CaO4Ta2 (#57) by ML-r2SCAN → energy of formation -2.92 eV per atom
BiLiO5Zr (#7) by ML-r2SCAN+rVV10 → energy of formation -2.24 eV per atom
Y4Hf3TiZn8 (P4/mmm) by ML-r2SCAN → energy of formation -0.29 eV per atom
As6Ge2Ti7 (#187) by ML-r2SCAN → energy of formation -0.90 eV per atom